Estimates from a network trained on simulations for possibly hypothetical materials (not first-principles results):

With ML-HSE06, we obtain for InMg₂O₆Ta [R3̄, no. 148] an optical permittivity ε_opt of 3.75.
With ML-r²SCAN and r²SCAN+rVV10, we obtain for FH₆NaO₆Te [R3, no. 146] an optical permittivity ε_opt of 2.53.
Calculations on BiNbO4 [I41/a] with ML-HSE06 yield an optical permittivity ε_opt of 5.38.
Calculations on Dy₃Li₄Se₈Sm [R3̄m, no. 166] with ML-HSE06 yield an optical permittivity ε_opt of 5.99.
With ML-r²SCAN+U and HSE06, we obtain for Ba₂CoO₇Ti₂ [P4̄2₁m, no. 113] an optical permittivity ε_opt of 3.55.
With ML-HSE06, we obtain for AcAlO₃ [R3̄c, no. 167] an optical permittivity ε_opt of 4.05.
Calculations on TlKSbF5 [I-42d] with ML-HSE06, on the structure from HSEsol yield an optical dielectric constant ε∞ calculated with HSE06 of 2.54.
Calculations on BaLuN₃O₃Ta₂ [P1, no. 1] with ML-HSE06 yield an optical permittivity ε_opt of 5.98.
Calculations on FeLaMg₂O₅ [Pbam, no. 55] with ML-r²SCAN+U and HSE06 yield an optical permittivity ε_opt of 4.15.
With ML-r2SCAN, we obtain for HfTiRu4Ge2 [R-3m] an ε∞ (r2SCAN) of 28.5.
With ML-r2SCAN, we obtain for Cu₂PRbS₈U [Pm3̄m, no. 221] an ε∞ (r2SCAN) of 6.77.
Calculations on CuRbSSe [I2₁2₁2₁, no. 24] with ML-HSE06, on the structure from r²SCAN+rVV10 yield an optical dielectric constant ε∞ calculated with HSE06 of 5.41.
Calculations on Ho₂O₁₄S₂Se₂Zn [P1̄, no. 2] with ML-r2SCAN yield an optical permittivity ε_opt of 3.02.
Calculations on BiTe5Mo2Br2O3 [C2/c] with ML-r²SCAN+U and HSE06 yield an optical permittivity ε_opt of 8.8.
Calculations on C7H8Cl2O4 [P1] with ML-r2SCAN yield an optical permittivity ε_opt of 2.57.
With ML-r2SCAN, we obtain for As₂BeSi [P4̄3m, no. 215] an optical permittivity ε_opt of 9.7.